Values estimated by a neural network for real and hypothetical materials

At the ML-r2SCAN level, a neutral N vacancy defect in HfY3N4 (space group Pm-3m) (N-rich chemical potentials) shows a formation energy without structural relaxation of 4.91 eV.
According to ML-r2SCAN, a neutral S vacancy in Ag6GeO4(SO4) (space group I41/amd) (S-rich) has a formation energy without structural relaxation of 13.4 eV.